Surrogate-model predictions

Compound; Space group; System; Functional; Result
cuprite Cu2O; -; Li substituting for Cu adjacent to Sc substituting for Cu (Li_{Cu}–Sc_{Cu}); ML-HSE; E_bind (positive means attraction) for p-type limit, E_F = E_v -0.9 eV
ferroelectric orthorhombic HfO2; -; F substituting for O adjacent to Na substituting for Hf (F_{O}–Na_{Hf}); ML-HSE; E_bind (positive means attraction) for (F_{O}–Na_{Hf})′′ from F_{O}^• + Na_{Hf}′′′ 1.26 eV
monoclinic ZrO2; P21/c; Cl interstitial defect adjacent to a Li interstitial defect (Cl_{i}–Li_{i}); ML-HSE; E_bind (positive means attraction) for (Cl_{i}–Li_{i})^•• from Cl_{i}^• + Li_{i}^• 0.1 eV
2H-WSe2; P63/mmc; Cl substituting for Se adjacent to K substituting for W (Cl_{Se}–K_{W}); estimated HSE; E_bind (positive means attraction) for p-type limit, E_F = E_v 1.07 eV